Values estimated by a neural network for known or invented materials

W3Ti on amorphous ZrO2 was studied in ML-r2SCAN (remark: a learned potential made the glass; this method failed a lab check), where its gate electrode EWF equals 3.9 eV.
Within ML-r2SCAN, RhTi on top of a-Al2O3, with 4.5 O/nm² at the interface (remark: a learned potential made the glass; this method failed a lab check) is found to have a gate electrode EWF of 4.4 eV.